LuZr2As3 (P63/mmc) by ML-r²SCAN => predicted E_gap 0.00 eV
Cu(001) on a CaF2(111) (fluorite structure) substrate by ML-r2SCAN+rVV10 with HSE06 band edges => φBn 3.70 eV
bilayer Sb2O2Se by ML-r2SCAN+rVV10 (remark: this method failed a lab check) => separation energy per unit area 0.376 J/m²
CoIrZn6 (Pmm2, orthorhombic) by ML-r²SCAN => plasma frequency ωp 3.84 eV
HoIn2 (P6/mmm, hexagonal) by ML-r²SCAN => ρ(300 K) 27.8 μΩ·cm
Na5O6Tc (C2/m, monoclinic) by ML-r²SCAN (remark: without LO-TO splitting) => ω_max(Γ) 711 cm⁻¹
Mg2O6VY (Cmc21, orthorhombic) by ML-GW (G0W0 from r2SCAN) => predicted E_gap 5.70 eV
CaZnCu3Ag2Sn3 (P2) by ML-r²SCAN => E_form -0.13 eV/atom
C13H14MnNO3 (C2, monoclinic) by ML-r2SCAN+rVV10 => predicted E_gap 3.37 eV
Ba2MgBi2 (Cmc21) by ML-r2SCAN+rVV10 => conduction-band effective mass 0.236 m_0
Cs2TaSeCl5 (I4mm) by ML-r2SCAN+rVV10 => effective mass of a hole (m*h) 2.02 m_0
As2Cu5O10(11-1) surface (P-1, triclinic) by ML-r2SCAN+U => ionization potential (IP) 6.95 eV
Zn2AlO2N (Cmc21), S on N's site by ML-HSE (remark: further charges may be stable) => (-1/0) charge transition level above the VBM 3.68 eV
non-crystalline Ti0.37B0.37Hf0.26 by ML-r²SCAN (remark: a learned potential made the glass) => per-atom formation energy -0.35 eV/atom
ClGeH3 (Cmc21, orthorhombic) by ML-HSE => predicted E_gap 5.93 eV
amorphous Si68Ta17Sc15 oxynitride with 9% N by an ML model of a learned potential => dens. 3.39 g/cm^3
YCu2Zn (Pnma) by ML-r²SCAN => plasma frequency ωp 3.29 eV
CuZnSb (C2/m) by ML-r²SCAN => predicted E_gap 0.00 eV
K2S3Ti (Cmcm, orthorhombic) by ML-r2SCAN+rVV10 => effective mass of a hole (m*h) 0.71 m_0
amorphous Ba58Pt42 oxide by ML-r²SCAN (remark: a learned potential made the glass) => zero-frequency dielectric constant 13.4
Ba2Bi4CoIn4Pd5 (R-3m, rhombohedral) by ML-r2SCAN+rVV10 => E_form -0.49 eV/atom
Cs3IO5 (Cmcm), Ba on Cs's site by ML-HSE (remark: further charges may be stable) => (-1/0) charge transition level above the VBM 3.21 eV
V (Im-3m), dilute Tl solute by ML-r²SCAN => solution energy E_sol (elemental solute reference) 0.84 eV
Ba2PbO4(110) [I4/mmm]/HfZrO4(001) [P-1] [baddeleyite (001)] by ML-r2SCAN+rVV10 with HSE06 band edges => hole barrier from Ba2PbO4 into HfZrO4 0.30 eV
Ag7Ge2NaSTe7 (R32, rhombohedral) by ML-r²SCAN => average LTC at 300 K excluding isotope scattering, from r2SCAN Boltzmann transport calculations 0.258 W m-1 K-1
TiNi2Ga on GaAs(001) by ML-r2SCAN with HSE06 band edges (remark: this method failed a lab check) => φBn 0.46 eV
Mn3O8Ti (R-3m, rhombohedral) by ML-HSE => predicted E_gap 3.25 eV
B2N4Sr3(011) surface (P212121, orthorhombic), from the bulk band edges by ML-r²SCAN => ionization potential (IP) 3.30 eV
β-In0.25Al0.75GaO3/β-Ga0.75Al1.25O3 interface on a (010) β-Al1.5Ga0.5O3 substrate by an ML model of a dielectric-dependent hybrid + SOC (remark: this method failed a lab check) => hole barrier from β-Al0.75In0.25GaO3 into β-Al1.25Ga0.75O3 0.16 eV
MoO4Y2(015) surface (Immm, orthorhombic) by ML-r²SCAN => surface energy 1.24 J/m²
amorphous Pt81B11Al5Ba3 oxynitride with 22% N by ML-r2SCAN+rVV10 (remark: a learned potential made the glass) => dens. 8.37 g/cm^3
Rh3Sc2Y3 (Immm, orthorhombic) by ML-r²SCAN => E_form -0.70 eV/atom